| Compound | Symmetry | System | Functional | Remark | Result |
|---|---|---|---|---|---|
| ZrCu₂P₂ | Pnma, No. 62 | - | ML-DFT-r2SCAN | without LO-TO splitting | top zone-centre optical mode 372 cm-1 |
| Ba₄YLuNb₂O₁₂ | Aem2, No. 39 | - | ML-DFT-HSE06 | - | high-frequency relative permittivity 4.19 |
| C₆H₅NO₄S | P2₁/c, No. 14 | Al at the O position (Al_O) | ML-DD-RSH-CAM | further charges may be stable | trap level Et − Ev (+1/0) 2.57 eV |
| Bi₂RaO₄ | I4₁/a, No. 88 | (101)-oriented surface | ML-r2SCAN+U | - | IP 4.55 eV |